Surrogate-model predictions

a Ca(111)/GeO2(101) (rutile structure) stack was studied in ML-predicted r²SCAN+rVV10 (remark: this method failed a lab check: a work of adhesion's change between two substrates), where its work of separation equals 3.8 J/m².